Formula	Symmetry	Case	Functional	E_vac − EF [eV]
ScZrHgB3	P-3m1	(10-10) surface	ML-DFT (r2SCAN)	3.71